Values estimated by a neural network for real and hypothetical materials.

CaNi2F6 (P2_1/c), (001)-oriented surface by ML-r2SCAN -> ionization potential (IP) 6.90 eV
Er2CBr2 (P-3m1), (0001)-oriented surface by ML-r2SCAN (remark: 4f levels left out) -> ionization potential (IP) 5.77 eV
Ga3WN5 (Cmc2_1), (110)-oriented surface by ML-r2SCAN -> ionization potential (IP) 5.97 eV
CuMgSi3N5 (Cc), (010)-oriented surface by ML-r2SCAN+rVV10 -> ionization potential (IP) 4.34 eV
MgIn2GeN4 (Pmn2_1), (010)-oriented surface by ML-r2SCAN+rVV10 -> ionization potential (IP) 5.22 eV
Ca(SeH)2 (P-3m1), (0001)-oriented surface by ML-r2SCAN -> ionization potential (IP) 5.47 eV
SrCa2MgO4 (P-1), (10-1) surface by ML-r2SCAN -> ionization potential (IP) 4.09 eV
LiFeSiO4 (Pnma), (100) surface by ML-r2SCAN -> ionization potential (IP) 5.23 eV
Bi4O3(AlO3)2 (P2_1/c), (11-1)-oriented surface by ML-r2SCAN -> ionization potential (IP) 5.23 eV
K2BrCl (R-3m), (0001)-oriented surface by ML-r2SCAN -> ionization potential (IP) 6.80 eV
CsRb2YNb2O8 (P-3m1), (10-10)-oriented surface by ML-r2SCAN -> ionization potential (IP) 5.51 eV
Rb2NaInP2 (Ibam), (010)-oriented surface by ML-r2SCAN+rVV10 -> ionization potential (IP) 1.94 eV
AgZnF7 (Imma), (101)-oriented surface by ML-r2SCAN -> ionization potential (IP) 8.98 eV
Ba3InAg2AsSe4 (I-42d), (110)-oriented surface by ML-r2SCAN+rVV10 -> ionization potential (IP) 4.32 eV
GdBi3O6 (R-3), (11-20)-oriented surface by ML-r2SCAN -> ionization potential (IP) 4.69 eV
CuSiO3 (R-3), (10-11)-oriented surface by ML-r2SCAN+U -> ionization potential (IP) 6.77 eV
Li2BaPb2UO9 (P-3m1), (10-10)-oriented surface by ML-r2SCAN -> ionization potential (IP) 6.38 eV
Sr3La4O9 (R-3), (01-12)-oriented surface by ML-r2SCAN -> ionization potential (IP) 3.91 eV
Zr4Zn2N6O25 (C2/c), (110)-oriented surface by ML-r2SCAN+rVV10 -> ionization potential (IP) 7.77 eV
LiGaTiO4 (I-4), (100)-oriented surface by ML-r2SCAN -> ionization potential (IP) 7.65 eV
FeNbO4 (Pbcn), (100) surface by ML-r2SCAN+U -> ionization potential (IP) 7.74 eV
Zn4O3Te (I-42m), (102)-oriented surface by ML-r2SCAN -> ionization potential (IP) 5.58 eV
AlHfCl3 (R-3), (0001)-oriented surface by ML-r2SCAN -> ionization potential (IP) 4.31 eV
Fe(NO3)2 (Pbca), (010)-oriented surface by ML-r2SCAN+U+rVV10 -> ionization potential (IP) 6.95 eV